README: all listed values are machine-learned estimates of what the stated method would give and should not be cited as calculations or measurements. Some random noise has been added.

Question: For Gd₅Si₃ on Ge (111) with the Li interstitial at the interface (remark: an idealized interface), what is the segregation energy (negative when the best interface site is more stable than a site inside the semiconductor) in estimated DFT-r2SCAN? Answer: about -0.7 eV.
The entry for Fe at an interstitial site sitting between the Re film and the SiGe (001) surface (remark: an idealized interface) records the estimated DFT-r2SCAN interfacial dopant segregation energy as about -2.51 eV.
In this work, the segregation energy per atom (most stable interface position minus a position inside the semiconductor) for a substitutional Sn atom at an interface site in the ErAu/Si (111) stack (remark: an idealized interface) at the estimated DFT-r2SCAN level is -0.7 eV.
Estimated DFT-r2SCAN puts the interfacial segregation energy for Bi substituting for Si sitting between the HfGe film and the Si (001) surface (remark: an idealized interface) at -1.04 eV.
[estimated DFT-r2SCAN] The best-site segregation energy for an interface between Pd₂B and Si (001) containing the Sb-on-Si substitution (remark: an idealized interface) is -1.3 eV.
Estimated DFT-r2SCAN | Ga on a host lattice site at the plane of contact between In and Ge (111) (remark: an idealized interface) | segregation energy (final minus initial energy as the dopant leaves the semiconductor interior for the best interface site) | 0.2 eV
For reference, the estimated DFT-r2SCAN bulk-to-interface transfer energy (dopant energy at the best interface site minus that in the semiconductor) for an interface between Pd and Si (001) containing substitutional B (remark: an idealized interface) is about -0.9 eV.
We consider Mn at an interstitial site placed at the Zr₃Si₂-on-Ge (110) interface (remark: an idealized interface), for which the estimated DFT-r2SCAN dopant segregation energy (best interface site relative to the semiconductor interior, negative if the interface is preferred) is about -3.1 eV.
The estimated DFT-r2SCAN segregation energy (energy change on moving the dopant from inside the semiconductor to its most stable interface site) for one Al atom in place of a host Ge atom at the Sc/Ge (001) interface (remark: an idealized interface) is about -1.1 eV.
In the estimated DFT-r2SCAN description of an interstitial Pt atom at the Ge (001) face beneath a layer of PdIn (remark: an idealized interface), the interface segregation energy is -1.4 eV.
The short answer is that the estimated DFT-r2SCAN best-site segregation energy (interface minus semiconductor interior) for RhBi on Si (001) with the F interstitial at the interface (remark: an idealized interface) is -1.3 eV.
Using estimated DFT-r2SCAN, we find that the dopant segregation energy for interstitial N at the SiGe (110) face beneath a layer of RhGe (remark: an idealized interface) is -1.5 eV.
If you need the segregation energy per atom (most stable interface position minus a position inside the semiconductor) for Be occupying one Si site at the interface that SiGe (001) forms with Gd (remark: an idealized interface), estimated DFT-r2SCAN gives -1.45 eV.
Here the interface segregation energy (referenced to the dopant inside the semiconductor, negative if the best interface site attracts it) for the Ti_i defect where YPt₃ (relaxed from COD 1537937) meets Ge (110) (remark: an idealized interface) is given by estimated DFT-r2SCAN as -1.8 eV.
The table lists the estimated DFT-r2SCAN segregation energy per atom (most stable interface position minus a position inside the semiconductor) for an interface between ScGe and Si (110) containing the Ta interstitial (remark: an idealized interface) as about -3.1 eV.
The short answer is that the estimated DFT-r2SCAN segregation energy for the Gd₅Si₃/Ge (111) interface with an interstitial H atom (remark: an idealized interface) is -2.0 eV.
According to estimated DFT-r2SCAN, the segregation energy per dopant atom for interstitial Mo at the plane of contact between PtSi (MnP type) and SiGe (110) (remark: an idealized interface) equals -2.2 eV.
